Surrogate-model predictions

Pnma Ni2Si(001) on Fd-3m MgIn2S4(100)
functional: ML-estimated r²SCAN+rVV10
remark: this method failed a lab check: work of separation
work of separation: 1.44 J/m²

P21/c MoO2(100) on P63mc BeO(0001)B
functional: ML-estimated r²SCAN+rVV10
remark: this method failed a lab check: work of separation
work of separation: 1.31 J/m²

tetragonal Rb2HgO2(001) on a cubic InP(100) substrate
functional: ML-estimated r²SCAN+rVV10
work of separation: 0.78 J/m²

orthorhombic Ru4Si3(010) on a cubic HfO2(110) substrate
functional: ML-estimated r²SCAN+rVV10
remark: this method failed a lab check: work of separation
work of separation: 1.54 J/m²

P21/c Ag2SiS3(001) on P41212 TeO2(101)
functional: ML-estimated r²SCAN+rVV10
work of separation: 0.45 J/m²

Fm-3m SrS(100) on Pa-3 MgSe2(100)
functional: ML-estimated r²SCAN+rVV10
work of separation: 0.38 J/m²

cubic HoTe(100) on a cubic V3Sn(100) substrate
functional: ML-estimated r²SCAN+rVV10
work of separation: 1.79 J/m²

CsCl-type YAg(111) on a cubic MgS(100) substrate
functional: ML-estimated r²SCAN+rVV10
remark: this method failed a lab check: work of separation
work of separation: 0.97 J/m²

P-6m2 MoC(10-10) on Pmn21 Te2SO7(010)
functional: ML-estimated r²SCAN+rVV10
remark: this method failed a lab check: work of separation
work of separation: 0.44 J/m²

cubic TiRu(110) on a tetragonal TaRu(101) substrate
functional: ML-estimated r²SCAN+rVV10
work of separation: 5.62 J/m²

Im-3m Ir3Ge7(110) on P4/mmm Sr2Nb5O9(001)
functional: ML-estimated r²SCAN+rVV10
work of separation: 1.39 J/m²

body-centered cubic Ta(110) on a cubic TiRu(111) substrate
functional: ML-estimated r²SCAN+rVV10
work of separation: 4.83 J/m²

P4/mmm CoPt(001) on P6222 NbSi2(10-11)
functional: ML-estimated r²SCAN+rVV10
work of separation: 4.43 J/m²

Pm-3m TiIr3(100) on P6/mmm ScB2(11-20)
functional: ML-estimated r²SCAN+rVV10
work of separation: 5.12 J/m²

cubic Fe(110) on a ζ-Fe2N-type V2C(010) substrate
functional: ML-estimated r²SCAN+rVV10
work of separation: 4.67 J/m²

rutile-type IrO2(101) on a cubic perovskite SrMnO3(111) substrate
functional: ML-estimated r²SCAN+rVV10
remark: this method failed a lab check: work of separation
work of separation: 2.3 J/m²